C5H11NO (space group Fdd2), vacancy on the O sublattice (VO)
functional: ML-HSE
remark: further charges may be stable
(0/+1) thermodynamic transition level above the valence band edge: 1.71 eV

ordered In1.5Ga1.5Br4 (space group C2/c), neutral vacancy on the Br sublattice (VBr), at the Br-rich extreme
functional: ML-r2SCAN+rVV10
ΔE_f: 2.59 eV